ML estimates for materials that may not exist

Ca5Si3/InGaAs2(110) / ML-r2SCAN with HSE06 band edges (remark: this method failed a lab check) / n-type Schottky barrier -0.1 eV
Ti2CCl2/1L-MoSi2N4 contact / ML-r2SCAN+rVV10 / work of separation without relaxation 0.3 J m⁻²
orthorhombic Sc4Si3As5 in #29, (010)-oriented surface / ML-r2SCAN / CO adsorption energy using the regularized-restored SCAN (r²SCAN) functional -0.9 eV
melt-quenched amorphous Ga16Sb16Te68 (at.%) / ML-r2SCAN+D3 (remark: a learned potential made the glass) / energy of formation (E_form) -0.1 eV atom⁻¹
Sr5Si3 on Ge(110) / ML-r2SCAN / interfacial energy σ -0.2 J m⁻²
GaAs/Al0.1875Ga0.8125Sb heterojunction on InP(001) / ML-HSE06 with spin–orbit coupling (remark: this method failed a lab check) / valence-band edge of GaAs above that of Al0.1875Ga0.8125Sb -0.6 eV
melt-quenched amorphous (SiO2)0.519(Al2O3)0.244(Y2O3)0.185(Ta2O5)0.052 / an ML model of a learned potential / mass density 3.7 g/cm^3
rhombohedral NaCuF2 in #166, (01-12)-oriented surface / ML-r2SCAN / ionization potential 4.5 eV